Machine-learning estimates, not calculations

Calculations on a single Co interstitial with an extra H atom between lattice sites as its nearest neighbour in monoclinic HfO2 in P21/c with estimated HSE06 (remark: shallow levels aren't counted) yield a ε(0/-1) − E_V of 4.49 eV.